ML estimates for materials that may not exist:

When CoSi on AlN(0001) is calculated with ML-r2SCAN with HSE06 band edges (remark: this method failed a lab check), the n-type SBH is 2.49 eV.
We ran ML-r2SCAN with HSE06 band edges on the Si (110)–ScPt3 interface, with interfacial N (remark: this method failed a lab check) and found that its n-type SBH is 0.63 eV.
We ran ML-r2SCAN with HSE06 band edges on the InP (100)–Zr3Au interface (remark: this method failed a lab check) and found that its n-type SBH is 0.25 eV.
When the α-Ga2O3 (0001)–PdIn interface is calculated with ML-r2SCAN with HSE06 band edges (remark: this method failed a lab check), the n-type SBH is 1.52 eV.